# Properties predicted by machine learning for materials that may not exist (not calculations)

With ML-r2SCAN with HSE06 band edges, we obtain for the NiBi2–β-Ga2O3(100) interface (remark: this method failed a lab check) a barrier height ΦBn of 0.40 eV.

With ML-r2SCAN with HSE06 band edges, we obtain for the Ca2In–ZnSe(001) interface (remark: this method failed a lab check) a barrier height ΦBn of 0.22 eV.

With ML-r2SCAN with HSE06 band edges, we obtain for the Pd5B2–ZnS(110) interface (remark: this method failed a lab check) a barrier height ΦBn of 1.54 eV.

With ML-r2SCAN with HSE06 band edges, we obtain for the Nb–BP(001) interface (remark: this method failed a lab check) a barrier height ΦBn of 0.91 eV.

Calculations on the HfC–6H-SiC(000-1) interface with ML-r2SCAN with HSE06 band edges (remark: this method failed a lab check) yield a barrier height ΦBn of 0.13 eV.

With ML-r2SCAN with HSE06 band edges, we obtain for the Ca2In–H-terminated diamond(100) interface (remark: this method failed a lab check) a barrier height ΦBn of 3.64 eV.

With ML-r2SCAN with HSE06 band edges, we obtain for MoSi2 on diamond(001) (remark: this method failed a lab check) a barrier height ΦBn of 4.48 eV.

With ML-r2SCAN with HSE06 band edges, we obtain for the Nb3Rh–α-Ga2O3(0001) interface (remark: this method failed a lab check) a barrier height ΦBn of 0.39 eV.

With ML-r2SCAN with HSE06 band edges, we obtain for the Y2C–Ge(100) interface (remark: this method failed a lab check) a barrier height ΦBn of 0.24 eV.

With ML-r2SCAN with HSE06 band edges, we obtain for the Sc3FeC4–3C-SiC(110) interface (remark: this method failed a lab check) a barrier height ΦBn of 0.49 eV.

Calculations on the TiRu–GaN(000-1) interface with ML-r2SCAN with HSE06 band edges (remark: this method failed a lab check) yield a barrier height ΦBn of 1.06 eV.

With ML-r2SCAN with HSE06 band edges, we obtain for the CrB–GaP(100) interface (remark: this method failed a lab check) a barrier height ΦBn of 1.14 eV.

Calculations on the RhPb–6H-SiC(000-1) interface with ML-r2SCAN with HSE06 band edges (remark: this method failed a lab check) yield a barrier height ΦBn of 1.13 eV.

Calculations on the AuGa–ZnTe(001) interface with ML-r2SCAN with HSE06 band edges (remark: this method failed a lab check) yield a barrier height ΦBn of 1.13 eV.

With ML-r2SCAN with HSE06 band edges, we obtain for Mn5Si3 on Ge(001) (remark: this method failed a lab check) a barrier height ΦBn of 0.53 eV.

With ML-r2SCAN with HSE06 band edges, we obtain for YSn3 on AlGaAs2(001) (remark: this method failed a lab check) a barrier height ΦBn of 0.67 eV.

Calculations on ScPd2Ga on diamond(001) with ML-r2SCAN with HSE06 band edges (remark: this method failed a lab check) yield a barrier height ΦBn of 4.27 eV.

Calculations on the MoPt2Si3–GaAs(100) interface with ML-r2SCAN with HSE06 band edges (remark: this method failed a lab check) yield a barrier height ΦBn of 0.75 eV.

With ML-r2SCAN with HSE06 band edges, we obtain for the NbB–ZnS(001) interface (remark: this method failed a lab check) a barrier height ΦBn of 1.12 eV.

Calculations on the Sc2Sb–6H-SiC(0001) interface with ML-r2SCAN with HSE06 band edges (remark: this method failed a lab check) yield a barrier height ΦBn of 0.86 eV.

With ML-r2SCAN with HSE06 band edges, we obtain for Ni2B on F-terminated diamond(001) (remark: this method failed a lab check) a barrier height ΦBn of 1.53 eV.

With ML-r2SCAN with HSE06 band edges, we obtain for the LaC2–GaN(0001) interface (remark: this method failed a lab check) a barrier height ΦBn of 0.40 eV.

With ML-r2SCAN with HSE06 band edges, we obtain for the ZrRu–GaAs(110) interface (remark: this method failed a lab check) a barrier height ΦBn of 0.45 eV.

With ML-r2SCAN with HSE06 band edges, we obtain for the SrGe–AlN(0001) interface (remark: this method failed a lab check) a barrier height ΦBn of 1.40 eV.